Cr<sub>4</sub>Ga<sub>17</sub>Ge<sub>4</sub> (I4/m), Ga–Cr exchange defect, charge: 0
functional: ML-r²SCAN
ΔE for site exchange of a nearby atom pair: 1.36 eV

Te<sub>7</sub>Se<sub>8</sub>O (Cmmm)
functional: ML-r²SCAN
mean linear CTE at room temperature: 19.8 ×10⁻⁶ K⁻¹

HgGa<sub>2</sub>Te<sub>4</sub> (I-4)
functional: ML-HSE
estimated bandgap: 1.53 eV

Y<sub>2</sub>SiO<sub>5</sub>(−111) (X2 oxyorthosilicate structure)–Sn(100) interface
functional: ML-r²SCAN+rVV10 with HSE06 band edges
n-type Schottky barrier: 2.92 eV

CsMg<sub>2</sub>AlSe<sub>4</sub> (Pmn2<sub>1</sub>)
functional: ML-r²SCAN
static dielectric constant ε<sub>0</sub>: 7.5

CsGa<sub>3</sub>F<sub>10</sub> (Pmma), neutral vacancy on the cesium sublattice, Cs-rich
functional: ML-r²SCAN
E<sub>f</sub>: 8.29 eV

amorphous Hf0.8B0.2O1.9 on Ge
functional: ML-r²SCAN with hybrid band edges
remark: a learned potential made the glass; this method failed a lab check
electron barrier height: 2.89 eV

amorphous Ga77Zn23 oxide
functional: ML-r²SCAN+rVV10
remark: a learned potential made the glass
Young's modulus (Y): 106 GPa

Ba<sub>2</sub>Zr<sub>7</sub>O<sub>16</sub> (R-3), palladium substitutional on zirconium
functional: ML-r²SCAN with HSE06 band edges
remark: further charges may be stable
(0/-) CTL above the VBM: 2.53 eV

CaMoO<sub>4</sub>(001) (scheelite structure)–W(110) interface
functional: ML-r²SCAN+rVV10 with HSE06 band edges
n-type Schottky barrier: 0.67 eV

Fm-3m KH(100) on P63/mmc MoTe2(0001)
functional: ML-r²SCAN+rVV10 with HSE06 band edges
VBO (KH − MoTe<sub>2</sub>): 0.06 eV

P63/mmc C(0001) on P42/mnm FeGa3(101)
functional: ML-r²SCAN+rVV10 with HSE06 band edges
remark: this method failed a lab check
n-type Schottky barrier: 0.46 eV